Machine-learned estimates follow: all values approximate what the named method would give, and none is a calculation or measurement. Some random noise has been added.

As for Ag(111) on rock salt-type VN(001) with P at 1/3 monolayer coverage where the two meet (remark: not checked against measurements), the work of separation (relaxed, with the impurity staying on whichever surface gives the lower energy) with estimated r2SCAN comes out at 0.6 J/m2.
For a film of Cr(110) on NaCl(001) (rock salt structure) with Cl at 10.8 atoms per nm² at the interface (remark: this method failed a lab check: a work of adhesion's change between two substrates), the work of separation after relaxation at the estimated r2SCAN+rVV10 level of theory is 0.5 J/m².
The short answer is that the estimated r2SCAN film-substrate work of separation (including relaxation, with the impurity remaining on the surface where it is more stable) for C49-type TiSi2(010) coated with Al3Sc(111), with N at 0.44 monolayer coverage at the boundary (remark: not checked against measurements) is 1.5 J/m².
Turning to the Ir(111)/ZrO2(001) (baddeleyite structure) junction incorporating Si at 9.9 atoms per nm² (remark: this method failed a lab check: a work of adhesion's change between two substrates), the estimated r2SCAN+rVV10 work of separation after relaxation amounts to 2.0 J/m².
In estimated r2SCAN+rVV10, the relaxed separation work associated with Ga(010) on rutile-type TiO2(110) with 1.11 ML of Cl between them (remark: this method failed a lab check: a work of adhesion's change between two substrates) is 0.8 J/m2.
In estimated r2SCAN+rVV10, the work of separation associated with Sn(100) on rhenium diboride-type ReB2(11-20) with 12.5 S atoms per square nanometre where the two meet (remark: this method has passed no lab check, and failed one on pairs that react) is 0.4 J/m2.
When Sr(001) on rock salt-type ZrC(001) with 1.38 ML of O between them (remark: this method has passed no lab check, and failed one on pairs that react) is treated with estimated r2SCAN+rVV10, the relaxed interfacial work of separation is about 0.3 J/m².
The relaxed adhesion energy (work per area to split the interface, minimized over which surface keeps the impurity) that estimated r2SCAN assigns to the In(101)/rock salt-type LiF(110) interface after the addition of Mn at a coverage of 0.93 ML (remark: not checked against measurements) is 0.4 J/m².
For baddeleyite-type HfO2(-111) covered first with N at a dose of 4.6e14 cm^-2 and then with Ru(0001) (remark: not checked against measurements), the estimated r2SCAN work of separation is about 0.78 J/m2.
Within estimated r2SCAN+rVV10, the work of separation (relaxed, with the impurity staying on whichever surface gives the lower energy) for the TiN(001)/Mo5Si3(101) (W5Si3 structure) interface with B at a dose of 1.3e15 cm^-2 (remark: this method has passed no lab check, and failed one on pairs that react) comes to 1.9 J/m².
Within estimated r2SCAN, the impurity-modified work of separation for the Ta(110)/rhombohedral trifluoride-type AlF3(01-12) boundary decorated with S impurities at 4.2e14 cm⁻² (remark: not checked against measurements) comes to about 0.43 J/m2.
Estimated work of separation (relaxed separated slabs minus the joined interface, per unit area, with the impurity on its preferred side) for the TiN(001)/pseudobrookite-type Ta3N5(110) interface with O at an areal density of 6.2 nm^-2 (remark: not checked against measurements) (estimated r2SCAN): 1.0 J/m2.
The table lists the estimated r2SCAN work of adhesion (energy per area to part the interface into relaxed surfaces, leaving the impurity where the energy is lower) for the Ag(111)-on-corundum-type Al2O3(0001) interface carrying B impurities at 5.8e14 cm⁻² (remark: not checked against measurements) as 1.10 J/m².
Here the interfacial work of separation for the interface between Pt(001) and rutile-type RuO2(100) containing 6.0e14 H atoms per square centimetre (remark: this method has passed no lab check, and failed one on pairs that react) is given by estimated r2SCAN+rVV10 as 1.6 J/m².
For an overlayer of In(101) on Nb-ended aluminium diboride-type NbB2(0001) with C at 6.7 atoms per nm² at the buried interface (remark: not checked against measurements), estimated r2SCAN gives the relaxed separation work (lower of the values for leaving the impurity on the film or on the substrate) as 2.4 J/m2.
